Machine-learning estimates, not calculations

ML-estimated HSE06 gives a complex of Na substituting for In and Sn in place of one In atom in bixbyite In2O3 (Ia-3) a binding energy with the Fermi level at the host's own trapped hole's level of 0.03 eV. ML-predicted r2SCAN gives mobile interstitial In in charge state +1 in 4H-SiC an activation energy for migration of 1.72 eV. ML-HSE06 gives interstitial sodium beside a lithium interstitial in diamond (C) a binding energy (positive if they attract) (Li_i(-1) + Na_i(+1) → Li_i–Na_i(0)) of 2.72 eV. surrogate HSE06 gives Mg replacing a Hf atom next to substitutional Te on the O sublattice in m-HfO2 (remark: shallow levels aren't counted) a transition level above valence band (+2/0) of 2.19 eV. estimated r2SCAN predicts that C_Ti + V_Ti complex in Ti (hcp) has an activation energy for migration of 1.53 eV. ML-estimated HSE06 predicts that a Re atom occupying a Si site next to interstitial Cr in alpha-quartz SiO2 (P3221) (remark: shallow levels aren't counted) has a position of the +3/+2 level above the VBM of 1.37 eV. ML-predicted HSE06 gives a complex of an arsenic atom occupying a silicon site and a Pd_Si substitution in diamond cubic Si (Fd-3m) a binding energy (positive if they attract) (As_Si(+1) + Pd_Si(-1) → As_Si–Pd_Si(0)) of 0.77 eV. ML-predicted HSE06 predicts that a single Ti atom replacing In as a nearest neighbour of the Ge-on-Ga substitution in CuAu-type InGaAs2 (an ordered alloy) has a binding energy with the Fermi level at the valence band's top of -0.27 eV. ML-predicted HSE06 gives Fe substituting for Si beside B replacing a Si atom in β-Si3N4 (remark: shallow levels aren't counted) a ε(+1/0) measured down from the conduction band edge of 5.55 eV. surrogate HSE06 predicts that B on Si's site next to interstitial Cl in hafnon, HfSiO4 (remark: shallow levels aren't counted) has a position of the 0/-1 level above the VBM of 4.18 eV. ML-estimated HSE06 predicts that interstitial Nb [+5] in ZnO (wurtzite) has a migration enthalpy of 1.62 eV. ML-estimated HSE06 gives a nearest-neighbor pair of interstitial N and N replacing an O atom in beta-Ga2O3 a binding energy in the neutral charge state of 1.61 eV.